Approximate values from a learned model for known or invented materials (not simulated directly)

ML-r²SCAN+rVV10 run on tetragonal Nd5NaSe8(100) slab in No. 82 (remark: 4f levels left out) finished: ionization potential (IP) = 5.03 eV
ML-r²SCAN+U run on Mg24ZnHg7O32 in P-1, (01-1) surface finished: ionization potential (IP) = 5.15 eV
ML-r²SCAN+rVV10 run on ZrI2 in R-3m, (01-15) surface finished: ionization potential (IP) = 3.97 eV
ML-r²SCAN run on cubic SnIn2Ca4SrS9(110) slab in No. 198 finished: ionization potential (IP) = 5.00 eV
ML-r²SCAN+rVV10 run on triclinic GaAg2YS4(001) slab in No. 1 finished: ionization potential (IP) = 5.93 eV
ML-r²SCAN run on monoclinic MoZn3N4(31-1) slab in No. 12 finished: ionization potential (IP) = 5.13 eV
ML-r²SCAN+rVV10 run on tetragonal Al3LiP2S2(100) slab in No. 115 finished: ionization potential (IP) = 5.89 eV
ML-r²SCAN+rVV10 run on orthorhombic NiCs2Te2(010) slab in No. 72 finished: ionization potential (IP) = 2.65 eV